These notes report only estimates from a machine-learned model of what the named methods would give, not calculations or measurements. Some random noise has been added.

The ML-r2SCAN value of the dopant segregation energy (positive if the dopant prefers the semiconductor interior to every interface site) for an interstitial tungsten atom at the junction of ZrGe2 and Ge(110) (remark: an idealized interface) is -2.3 eV.
The ML-r2SCAN prediction for the bulk-to-interface transfer energy (dopant energy at the best interface site minus that in the semiconductor) of the Pt/Si(110) interface with the Ru_i defect (remark: an idealized interface) is -2.3 eV.
Within ML-r2SCAN, the segregation energy (best interface site versus semiconductor bulk, negative values favour pile-up) for magnesium on the Ge sublattice sitting between the Cu film and the Ge(110) surface (remark: an idealized interface) comes to -1.3 eV.
For the Ni/Si(100) interface with a single iron interstitial (remark: an idealized interface), we find the ML-r2SCAN segregation energy (best interface site versus semiconductor bulk, negative values favour pile-up) to be -2.32 eV.
The interface segregation energy (referenced to the dopant inside the semiconductor, negative if the best interface site attracts it) for the sulfur interstitial sitting between the LaRh3 (relaxed from COD 1539391) film and the Si(111) surface (remark: an idealized interface), according to ML-r2SCAN, is -2.1 eV.
